{"compound": "amorphous Ge0.23As0.24Te0.53", "method": "an ML model of a learned potential", "density [g/cm³]": 5.18}
{"compound": "BaPbLa2Ga2O8", "space_group": "P2/m", "method": "ML-r2SCAN", "electron effective mass [electron masses]": 0.92}
{"compound": "SrPdSe", "space_group": "I4/mmm", "system": "Se_Pd", "method": "ML-r2SCAN+rVV10 with HSE06 band edges", "remark": "further charges may be stable", "transition level above valence band (0/-1) [eV]": 0.52}
{"compound": "(11-20) Ba2La2Ni2Te3O3 surface", "space_group": "R3m", "method": "ML-r2SCAN+rVV10", "surface energy [J/m²]": 0.80}
{"compound": "(112) LiNb4O6 surface", "space_group": "Pmmm", "method": "ML-r2SCAN", "work function [eV]": 3.63}
{"compound": "LiV2O4", "space_group": "R-3m", "method": "ML-r2SCAN+U", "predicted band gap [eV]": 0.16}
{"compound": "(100) ErScMn2Ge2Pt2 surface", "space_group": "P-4", "method": "ML-r2SCAN", "work function [eV]": 3.73}
{"compound": "(221) Co2PN3 surface", "space_group": "Cmc21", "system": "from the bulk band edges", "method": "ML-r2SCAN", "ionization energy [eV]": 5.15}
{"compound": "NiTePO3F5", "space_group": "Pc", "method": "ML-r2SCAN", "formation energy [eV per atom]": -2.17}
{"compound": "PrInGaCu2Ru", "space_group": "Cmmm", "system": "v_Cu^{×}, Cu-rich", "method": "ML-r2SCAN", "formation energy [eV]": 0.81}
{"compound": "ZrGa2 on a Si(110) substrate", "method": "ML-r2SCAN", "interface energy [J/m²]": 0.82}
{"compound": "amorphous Hf0.49Si0.26Al0.25O1.875", "method": "ML-r2SCAN+rVV10", "remark": "a learned potential made the glass", "formation energy [eV/atom]": -3.39}
{"compound": "TiPt8 on an InAlAs2(110) substrate", "method": "ML-r2SCAN", "interface energy [J/m²]": 0.03}
{"compound": "F-43m CdTe(110) on Pnma SrZrO3(001)", "method": "ML-r2SCAN+rVV10", "remark": "this method failed a lab check", "work of separation [J/m²]": 0.65}
{"compound": "Mg5Fe8IrRh4", "space_group": "I4/mmm", "method": "ML-r2SCAN", "predicted band gap [eV]": 0.00}
{"compound": "CaAg2Cl8", "space_group": "P4/mcc", "method": "ML-r2SCAN", "remark": "without LO-TO splitting", "highest zone-center phonon [cm⁻¹]": 359}
{"compound": "Ga7AlAs8", "space_group": "F-43m", "system": "Pd on Al's site", "method": "an ML model of the study of a defect (r2SCAN, against HSE06's band edges)", "remark": "further charges may be stable", "defect's formation energy in mid-gap, under the growth that favours it [eV]": 1.81}
{"compound": "Ba3Sr3W2C6", "space_group": "F-43m", "method": "ML-HSE06", "predicted band gap [eV]": 0.84}
{"compound": "TlCa2Br5", "space_group": "Cmcm", "method": "ML-HSE06", "predicted band gap [eV]": 4.87}
{"compound": "NbZn4AsO9", "space_group": "C2", "method": "ML-HSE06", "predicted band gap [eV]": 3.73}
{"compound": "amorphous Nb0.69Li0.19Si0.12O2.06", "method": "ML-r2SCAN", "remark": "a learned potential made the glass", "static dielectric constant": 18.3}
{"compound": "GdCu3", "space_group": "Pm-3m", "system": "(111) surface", "method": "ML-r2SCAN", "work function [eV]": 3.39}
{"compound": "Li3InO3", "space_group": "R-3", "method": "ML-r2SCAN", "mean lattice thermal conductivity with one isotope of each element at 300 K by the Boltzmann equation in r2SCAN [W/(m K)]": 5.7}
{"compound": "PtSe2(0001)/InGaP2(112) [zincblende (110)]", "method": "ML-r2SCAN+rVV10 with HSE06 band edges", "remark": "this method failed a lab check", "electron barrier [eV]": 1.12}
{"compound": "Hf3GeO8", "space_group": "P1", "method": "ML-r2SCAN", "mean linear thermal expansion at 300 K [ppm/K]": 6.2}
{"compound": "melilite-type Ba2ZnGe2O7", "system": "Cr_Zn", "method": "ML-HSE06", "remark": "further charges may be stable", "transition level above valence band (+1/0) [eV]": 3.65}
{"compound": "Fe", "space_group": "Fm-3m", "system": "dilute Nb solute", "method": "ML-r2SCAN", "heat of solution from its element [eV]": 0.20}
{"compound": "La3Y12ZnInGa9", "space_group": "P6/mmm", "system": "(10-10) surface", "method": "ML-RPBE", "adsorption energy of O by RPBE [eV]": -3.17}
{"compound": "(001) Y2Zr2O5S2 surface", "space_group": "I4/mmm", "system": "from the bulk band edges", "method": "ML-r2SCAN", "ionization energy [eV]": 6.72}
{"compound": "Na5CuO2Se", "space_group": "P4/mmm", "method": "ML-r2SCAN", "predicted band gap [eV]": 1.87}
{"compound": "Ca4Bi2O", "space_group": "I4/mmm", "system": "Mg_Ca", "method": "ML-HSE06", "remark": "further charges may be stable", "transition level above valence band (0/-1) [eV]": 1.61}
{"compound": "amorphous Al2O3 with a Tc metal gate", "method": "ML-r2SCAN", "remark": "a learned potential made the glass", "unrelaxed work of separation [J/m²]": 2.18}